Predictions of a model fitted to DFT (not simulated directly)

compound & space group & case & method & remark & result \\
\hline
Au14Pd2SnGa7Mn16 & No. 129 & - & ML-PBEsol with spin–orbit coupling & - & resistivity ρ at 300 K 30.9 uOhm cm \\
MgCsH3 & No. 2 & - & ML-DFT (r2SCAN) & without LO-TO splitting & top zone-centre optical mode 1352 cm⁻¹ \\
NaIn8 & Pmm2 & - & ML-DFT (r2SCAN) & - & shear modulus μ 6.9 GPa \\
Fm-3m La(100) on Pm-3m LaAlO3(110), fit 3 & - & - & ML-r²SCAN+rVV10 with HSE06 band edges & this method failed a lab check & Ec − EF at the interface 0.49 eV \\
CuYBaSe3 & No. 63 & Co(Cu) & ML-r²SCAN+rVV10 with HSE06 band edges & further charges may be stable & E(+/0) - E_VBM 0.91 eV \\
Sn3AgPt12(001) slab & No. 123 & - & ML-DFT (r2SCAN) & - & surface energy σ 1.54 J m⁻² \\
fluorite CaF2(110) grown on InSe(0001) [P6_3/mmc] & - & - & ML-r²SCAN+rVV10 with HSE06 band edges & - & barrier height for holes going from the film to the substrate -3.18 eV \\
V/AlGaN2(0001) interface & - & - & ML-DFT (r2SCAN) & - & interface energy -0.76 J m⁻² \\
Se16H12Cl2O2S & No. 2 & - & ML-r²SCAN+rVV10 & - & predicted VBM–CBM gap 1.92 eV \\
Ga4Ir2Th(101) slab & No. 139 & - & ML-RPBE & - & nitrogen adsorption energy calculated with the RPBE functional -0.43 eV \\
AlIn4LiTe8 & No. 111 & - & ML-r²SCAN+rVV10 & without LO-TO splitting & top zone-centre optical mode 366 cm⁻¹ \\
Mn2O5Se(10-1) slab & No. 14 & from the bulk band edges & ML-hybrid DFT (HSE06) & - & ionization potential (IP) 6.42 eV \\
Ni7CuSr2 & No. 160 & - & ML-DFT (r2SCAN) & - & plasma frequency ωp 2.94 eV \\
VPt2/InGaP2(001) interface & - & - & ML-r²SCAN with HSE06 band edges & this method failed a lab check & Ec − EF at the interface 0.85 eV \\
amorphous germanium-antimony-tellurium-sulfur (37 at.% Ge, 9 at.% Sb, 47 at.% Te and 7 at.% S) & - & - & an ML model of a learned potential & - & density 5.37 g cm⁻³ \\
NiZr6Pd & No. 123 & - & ML-DFT (r2SCAN) & - & plasma frequency ωp 3.40 eV \\
ZrV2Si2B2Ru11 & P4/mbm & - & ML-DFT (r2SCAN) & - & predicted VBM–CBM gap 0.00 eV \\
TiRu/3C-SiC(110) interface & - & - & ML-r²SCAN with HSE06 band edges & this method failed a lab check & Ec − EF at the interface 0.43 eV \\
TiWPd & P4/nmm & - & ML-DFT (r2SCAN) & - & shear modulus μ 82 GPa \\
FeMg4S5 & No. 166 & - & an ML model of an optimally tuned hybrid with spin-orbit coupling & - & predicted VBM–CBM gap 2.85 eV \\
AlCoNd(123) slab & No. 74 & - & ML-DFT (r2SCAN) & - & surface energy σ 1.21 J m⁻² \\
Th2Se5 & No. 60 & N(Se) & ML-hybrid DFT (HSE06) & further charges may be stable & E(+/0) - E_VBM 0.01 eV \\
CuMgO2 & No. 166 & - & ML-r²SCAN+rVV10 & - & electron effective mass 2.16 m_e \\
Au2NaSi & No. 62 & - & ML-DFT (r2SCAN) & - & ΔHf -0.26 eV per atom \\